Within ML-r²SCAN with HSE06 band edges, Na vacancy in NaAlSi2O6 (space group C2/c) (in the growth that favours it most) (remark: further charges may be stable) is found to have a formation energy with Fermi level in mid gap of -0.28 eV.
Cd_Er in tetragonal Y2ErO4Cl (space group P4/mmm, tetragonal) (in the growth that favours it most) was studied in ML-r²SCAN with HSE06 band edges (remark: further charges may be stable), where its formation energy with Fermi level in mid gap equals 0.47 eV.
Within ML-r²SCAN+rVV10 with HSE06 band edges, O_S in orthorhombic ordered Hg0.5Cd0.5S (space group Pna21, orthorhombic) (in the growth that favours it most) (remark: further charges may be stable) is found to have a formation energy with Fermi level in mid gap of 0.87 eV.
O vacancy in Mo2O3(VO4)2 (space group Pnma) (in the growth that favours it most) was studied in ML-r²SCAN with HSE06 band edges (remark: further charges may be stable), where its formation energy with Fermi level in mid gap equals -0.68 eV.
H_i in cubic ordered Mg0.75Zn0.25Se (space group P-43m, cubic) was studied in an ML model of the study of a defect (r²SCAN+rVV10, against HSE06's band edges) (remark: further charges may be stable), where its defect's formation energy in mid-gap, under the growth that favours it equals 1.90 eV.
Within ML-r²SCAN with HSE06 band edges, O_N in monoclinic BaSiN2 (space group P21/c, monoclinic) (in the growth that favours it most) (remark: further charges may be stable) is found to have a formation energy with Fermi level in mid gap of 0.49 eV.
As_Sb in tetragonal CdSb2 (space group I4122, tetragonal) was studied in an ML model of the study of a defect (r²SCAN, against HSE06's band edges) (remark: further charges may be stable), where its defect's formation energy in mid-gap, under the growth that favours it equals 0.07 eV.
V_C in triclinic Pb4MgCa3C8O24 (space group P-1, triclinic) (in the growth that favours it most) was studied in ML-r²SCAN with HSE06 band edges (remark: further charges may be stable), where its formation energy with Fermi level in mid gap equals 1.98 eV.
Mo_Zr in trigonal ZrSe2 (space group P-3m1, trigonal) (in the growth that favours it most) was studied in ML-r²SCAN+rVV10 with HSE06 band edges (remark: further charges may be stable), where its formation energy with Fermi level in mid gap equals 0.77 eV.
Within ML-r²SCAN with HSE06 band edges, Ag on Au's site in Ag3AuSeTe (space group I213) (in the growth that favours it most) (remark: further charges may be stable) is found to have a formation energy with Fermi level in mid gap of 0.08 eV.
Se_N in orthorhombic Ga2ScN3 (space group Pmn21, orthorhombic) (in the growth that favours it most) was studied in ML-r²SCAN with HSE06 band edges (remark: further charges may be stable), where its formation energy with Fermi level in mid gap equals 1.57 eV.
Within ML-r²SCAN with HSE06 band edges, Mg on Al's site in Al4C3 (space group R-3m) (in the growth that favours it most) (remark: further charges may be stable) is found to have a formation energy with Fermi level in mid gap of 0.37 eV.
As_Se in orthorhombic Ge4Se9 (space group Pca21, orthorhombic) (in the growth that favours it most) was studied in ML-r²SCAN+rVV10 with HSE06 band edges (remark: further charges may be stable), where its formation energy with Fermi level in mid gap equals 1.43 eV.
V_Au in triclinic Au5BiS4 (space group P-1, triclinic) (in the growth that favours it most) was studied in ML-r²SCAN with HSE06 band edges (remark: further charges may be stable), where its formation energy with Fermi level in mid gap equals 0.32 eV.
O_P in monoclinic MnP4 (space group Cc, monoclinic) (in the growth that favours it most) was studied in ML-r²SCAN with HSE06 band edges (remark: further charges may be stable), where its formation energy with Fermi level in mid gap equals 2.70 eV.
Pm_Ag in tetragonal SnMgAg2S4 (space group I-4, tetragonal) (in the growth that favours it most) was studied in ML-r²SCAN with HSE06 band edges (remark: further charges may be stable), where its formation energy with Fermi level in mid gap equals 1.92 eV.
Within ML-r²SCAN+rVV10 with HSE06 band edges, S on As's site in SiAs (space group C2/m) (in the growth that favours it most) (remark: further charges may be stable) is found to have a formation energy with Fermi level in mid gap of 1.13 eV.
Within ML-r²SCAN with HSE06 band edges, Cd vacancy in LiCd2GaS4 (space group I-42m) (in the growth that favours it most) (remark: further charges may be stable) is found to have a formation energy with Fermi level in mid gap of 1.87 eV.
Within ML-r²SCAN with HSE06 band edges, Sn_In in cubic In2ZnO4 (space group Fd-3m, cubic) (in the growth that favours it most) (remark: further charges may be stable) is found to have a formation energy with Fermi level in mid gap of -1.67 eV.
Within ML-r²SCAN with HSE06 band edges, H_i in orthorhombic W2O11P2 (space group Pnma, orthorhombic) (in the growth that favours it most) (remark: further charges may be stable) is found to have a formation energy with Fermi level in mid gap of -0.83 eV.
Within ML-r²SCAN with HSE06 band edges, N on O's site in YAgO2 (space group P21/c) (in the growth that favours it most) (remark: further charges may be stable) is found to have a formation energy with Fermi level in mid gap of 4.66 eV.
S vacancy in Tl2AuTaS4 (space group Fddd) (in the growth that favours it most) was studied in ML-r²SCAN+rVV10 with HSE06 band edges (remark: further charges may be stable), where its formation energy with Fermi level in mid gap equals 2.09 eV.
Within ML-r²SCAN with HSE06 band edges, Zn_Dy in trigonal Dy2O3 (space group P-3m1, trigonal) (in the growth that favours it most) (remark: further charges may be stable) is found to have a formation energy with Fermi level in mid gap of 0.24 eV.
Within an ML model of the study of a defect (r²SCAN+rVV10, against HSE06's band edges), Ga_i in hexagonal GaBa3Na3As4 (space group P63mc, hexagonal) (remark: further charges may be stable) is found to have a defect's formation energy in mid-gap, under the growth that favours it of 1.52 eV.